Estimates for ideal, clean interfaces

a fluorite-type PrH$_{2}$ (110)/cubic AlP (110) stack was studied in estimated r²SCAN+rVV10 (remark: this method failed a lab check: work of separation), where its work of separation equals 1.75 J/m².
an AuCu3-type TmIn$_{3}$ (110)/cubic CdTe (100) stack was studied in estimated r²SCAN+rVV10 (remark: this method failed a lab check: work of separation), where its work of separation equals 1.11 J/m².